Formula; Symmetry; System; Theory; Remark; Result
Cd₀.₂₅Mg₀.₇₅S₀.₀₆₂₅Te₀.₉₃₇₅/Hg₀.₆₈₇₅Zn₀.₀₆₂₅Cd₀.₂₅Te heterostructure, (110) orientation, at the in-plane lattice constant of CdTe; -; -; ML-HSE06 with spin–orbit coupling; this method failed a lab check; CBM of the second layer relative to the first layer -1.35 eV
orthorhombic SnScCa; Pnma, orthorhombic; Sc/Ca site exchange, charge: 0; ML-r2SCAN; -; energy cost of swapping two nearby atoms 0.75 eV
monoclinic BeAc₂GeSN₃Cl; C2/m, monoclinic; -; ML-r2SCAN+rVV10; -; electron effective mass m* 0.64 mₑ
MnCoGa2; Pnma; -; ML-r2SCAN; -; modulus of elasticity in shear 56 GPa
TiC(100)/1L-ZrSe₂; -; -; ML-r2SCAN+rVV10 with HSE06 band edges; this method failed a lab check; n-type SBH 0.25 eV
Zr2FePdSb2; I-42d; -; ML-r2SCAN; -; effective mass of holes 2.04 mₑ
amorphous Bi76P24 oxide; -; -; ML-r2SCAN+rVV10; a learned potential made the glass; formation energy per atom (E_form) -1.70 eV atom⁻¹
orthorhombic CoSbSe; Pbca, orthorhombic; V_Co defect, in the growth that favours it most; ML-r2SCAN+rVV10 with HSE06 band edges; further charges may be stable; ΔHf (EF = E_VBM + Eg/2) 1.72 eV
cubic Nb; Fd3̄m, cubic; isolated Mn solute atom; ML-r2SCAN; -; solution energy relative to the elemental solute 0.19 eV
PdZn/amorphous Al₂O₃ gate stack, with 4.5 interfacial O atoms per nm²; -; -; ML-r2SCAN; a learned potential made the glass; unrelaxed work of separation 2.83 J/m^2
triclinic SbI₃Br₂Cl₆; P1̄, triclinic; -; ML-r2SCAN+rVV10; -; ΔHf -0.51 eV atom⁻¹
monoclinic C₁₄H₁₀AlN₈O₂; C2/m, monoclinic; -; ML-r2SCAN+rVV10; -; electron effective mass m* 6.4 mₑ